crystal & space group & system & theory & defect formation energy [eV] \\
\hline
Cs$_{20}$Ce$_{2}$Cu$_{8}$GeNb$_{8}$MoTe$_{40}$ & C2, monoclinic & neutral copper vacancy, under copper-rich conditions & ML-DFT (r2SCAN) & 0.91 \\
Sr$_{2}$MgZn$_{2}$ & C2/c, monoclinic & neutral zinc vacancy, under zinc-rich conditions & ML-DFT (r2SCAN) & 0.72 \\
KAuHg$_{2}$ & P4/mmm, tetragonal & neutral mercury vacancy, under mercury-rich conditions & ML-DFT (r2SCAN) & 0.49 \\
Ba$_{2}$GeSe$_{4}$ & P2$_{1}$/m, monoclinic & neutral selenium vacancy, under selenium-rich conditions & ML-DFT (r2SCAN) & 1.56 \\
Ta$_{3}$AlS & Cmcm, orthorhombic & neutral sulfur vacancy, under sulfur-rich conditions & ML-DFT (r2SCAN) & 2.89 \\
Sr6Te3O14 & P3 & neutral O vacancy, O-rich & ML-DFT (r2SCAN) & 1.84 \\
Ca6Sc3Al9Si4O32 & P-1 & neutral Si vacancy, Si-rich & ML-DFT (r2SCAN) & 13.50 \\
Mg$_{3}$Zr$_{2}$ScCu$_{3}$ & P2/m, monoclinic & neutral magnesium vacancy, under magnesium-rich conditions & ML-DFT (r2SCAN) & 1.43 \\
Lu(SeO3)F & P-1 & neutral Se vacancy, Se-rich & ML-DFT (r2SCAN) & 5.44 \\
Sr2Ag & Pnma & neutral Sr vacancy, Sr-rich & ML-DFT (r2SCAN) & 1.22 \\
CoAg$_{2}$P$_{2}$RuO$_{8}$ & P$\bar{1}$, triclinic & neutral oxygen vacancy, under oxygen-rich conditions & ML-r2SCAN+U & 3.87 \\
Er$_{4}$Rh$_{7}$Al$_{6}$ & Im$\bar{3}$m, cubic & neutral rhodium vacancy, under rhodium-rich conditions & ML-DFT (r2SCAN) & 2.41 \\
Pr$_{3}$InO$_{6}$ & P1, triclinic & neutral oxygen vacancy, under oxygen-rich conditions & ML-DFT (r2SCAN) & 4.63 \\
Ca3MoN4 & C2/c & neutral Ca vacancy, Ca-rich & ML-DFT (r2SCAN) & 5.92 \\
AgGa$_{2}$AsSe$_{2}$ & Cc, monoclinic & neutral selenium vacancy, under selenium-rich conditions & ML-r2SCAN+rVV10 & 2.24 \\
La$_{4}$NSe$_{3}$Cl$_{3}$ & P6$_{3}$mc, hexagonal & neutral selenium vacancy, under selenium-rich conditions & ML-DFT (r2SCAN) & 4.34 \\
Mg$_{4}$PdAg & P4/mmm, tetragonal & neutral magnesium vacancy, under magnesium-rich conditions & ML-DFT (LDA) & 1.07 \\
CrMo$_{4}$Se$_{8}$ & P6$_{3}$/mmc, hexagonal & neutral selenium vacancy, under selenium-rich conditions & ML-r2SCAN+rVV10 & 3.05 \\
Mg14CdZnO16 & Pmmm & neutral O vacancy, O-rich & ML-DFT (r2SCAN) & 5.22 \\
VI$_{2}$·2H$_{2}$O & P$\bar{1}$, triclinic & neutral vanadium vacancy, under vanadium-rich conditions & ML-DFT (r2SCAN) & 2.14 \\
NbVO$_{5}$ & Pnma, orthorhombic & neutral oxygen vacancy, under oxygen-rich conditions & ML-DFT (r2SCAN) & 3.99 \\
Mg2GeN2 & P42/mbc & neutral N vacancy, N-rich & ML-DFT (r2SCAN) & 1.83 \\
Sm-Al-Zn-Cu compound SmAl4Zn6Cu7 & Immm & neutral Va(Zn), μ_Zn at the Zn-rich limit & ML-DFT (r2SCAN) & 0.91 \\
Pt$_{7}$Ga$_{2}$Te$_{2}$ & Imm2, orthorhombic & neutral gallium vacancy, under gallium-rich conditions & ML-DFT (r2SCAN) & 2.10 \\
TiFRh2 & P4/mmm & neutral Va(Ti), μ_Ti at the Ti-rich limit & ML-DFT (r2SCAN) & 3.24 \\
Cs$_{2}$NaPd$_{3}$IrTe$_{6}$ & R$\bar{3}$m, rhombohedral & neutral cesium vacancy, under cesium-rich conditions & ML-DFT (r2SCAN) & 2.81 \\
CaSn$_{2}$P$_{2}$ & P$\bar{3}$m1, trigonal & neutral calcium vacancy, under calcium-rich conditions & ML-DFT (r2SCAN) & 3.63 \\
ScAgCu & F-43m & neutral Ag vacancy, Ag-rich & ML-r2SCAN+rVV10 & 1.05 \\
MgZnSi$_{2}$P$_{4}$ & I$\bar{4}$, tetragonal & neutral phosphorus vacancy, under phosphorus-rich conditions & ML-DFT (r2SCAN) & 3.23 \\
SrAs$_{2}$Se$_{4}$ & P1, triclinic & neutral arsenic vacancy, under arsenic-rich conditions & ML-r2SCAN+rVV10 & 1.29 \\
Ba$_{2}$ScPt$_{7}$Sn$_{3}$ & I$\bar{4}$m2, tetragonal & neutral barium vacancy, under barium-rich conditions & ML-DFT (r2SCAN) & 3.42 \\
KSr3Fe2Ta2O12 & P42/n & neutral O vacancy, O-rich & ML-DFT (PBEsol) & 1.40 \\